Surrogate-model predictions

Task: estimate the ML-estimated HSE06 result for the Be_Hf-Mn_i pair in monoclinic HfO2 (P21/c).
Answer: association energy for Be_Hf(-2) + Mn_i(0) → Be_Hf–Mn_i(-2) 1.2 eV

Task: estimate the estimated HSE06 result for Be on Si's site next to interstitial Co in 4H-SiC (P63mc).
Answer: binding energy when E_F lies at the valence band's top 2.27 eV